Estimated by a model fitted to DFT

Ir(100)/Zn3P2(100) interface
functional: surrogate r2SCAN+rVV10
remark: this method failed a lab check: work of separation
work of separation: 3.7 J m⁻²

InTaO4(110)/Sc2S3(001) interface
functional: surrogate r2SCAN+rVV10
work of separation: 0.9 J m⁻²

MnGa(001)/OsP2(101) interface
functional: surrogate r2SCAN+rVV10
remark: this method failed a lab check: work of separation
work of separation: 3.4 J m⁻²

YIr2(100)/MgCu2(100) interface
functional: surrogate r2SCAN+rVV10
work of separation: 3 J m⁻²

Pt2B(10-10)/Be(0001) interface
functional: surrogate r2SCAN+rVV10
work of separation: 3.4 J m⁻²

TiB2(10-11)/TiRe(100) interface
functional: surrogate r2SCAN+rVV10
work of separation: 5.1 J m⁻²

Pt3Si(10-1)/Rb3AuO(110) interface
functional: surrogate r2SCAN+rVV10
remark: this method failed a lab check: work of separation
work of separation: 2.3 J m⁻²

Sc2O3(100)/RuIn3(001) interface
functional: surrogate r2SCAN+rVV10
work of separation: 1.6 J m⁻²

P4/mmm PdHg(110) on R-3 ZnTiO3(0001)
functional: surrogate r2SCAN+rVV10
remark: this method failed a lab check: work of separation
work of separation: 0.9 J m⁻²

Fm-3m BaF2(111) on P-3m1 Ge2Sb2Te5(0001)
functional: surrogate r2SCAN+rVV10
work of separation: 0.3 J m⁻²

Rh(001) on Ga2O3(010) (β-gallia structure)
functional: surrogate r2SCAN+rVV10
remark: this method failed a lab check: a work of adhesion's change between two substrates
work of separation: 2.2 J m⁻²

Ni3Sn4(001)/HoMg(110) interface
functional: surrogate r2SCAN+rVV10
work of separation: 2.5 J m⁻²

LaZn5(10-10)/Y4C5(010) interface
functional: surrogate r2SCAN+rVV10
work of separation: 2.2 J m⁻²

R-3m RbSmO2(10-11) on P-3m1 SnS2(0001)
functional: surrogate r2SCAN+rVV10
work of separation: 0.5 J m⁻²

Si(100)/SnS(100) interface
functional: surrogate r2SCAN+rVV10
work of separation: 0.8 J m⁻²

V3B2(100)/Ni3Sn4(001) interface
functional: surrogate r2SCAN+rVV10
work of separation: 3.8 J m⁻²

Na2Se(110)/Cu3TaS4(110) interface
functional: surrogate r2SCAN+rVV10
work of separation: 0.7 J m⁻²

Ru(10-10)/TiO2(100) [P42/mnm] interface
functional: surrogate r2SCAN+rVV10
remark: this method failed a lab check: work of separation
work of separation: 1.4 J m⁻²

NdPO4(001)/BaMg2Bi2(10-11) interface
functional: surrogate r2SCAN+rVV10
work of separation: 0.8 J m⁻²

Ba2NF(01-12)/Hf2N2S(0001) interface
functional: surrogate r2SCAN+rVV10
work of separation: 0.5 J m⁻²

Cu3Sn(100)/MgI2(0001) interface
functional: surrogate r2SCAN+rVV10
remark: this method failed a lab check: work of separation
work of separation: 0.2 J m⁻²

Pr2O2S(0001)/BiPO4(0001) interface
functional: surrogate r2SCAN+rVV10
work of separation: 1.1 J m⁻²

PbI2(0001) [4H polytype]/Ag2BaGeS4(100) interface
functional: surrogate r2SCAN+rVV10
work of separation: 0.2 J m⁻²

I41/amd HfSiO4(110) on I41/amd ZrSiO4(110)
functional: surrogate r2SCAN+rVV10
work of separation: 1.7 J m⁻²